A fitted model's guesses for known or invented materials:

We ran ML-r²SCAN+rVV10 on bilayer BiAsO4 (remark: this method failed a lab check) and found that its separation work is 0.437 J m-2.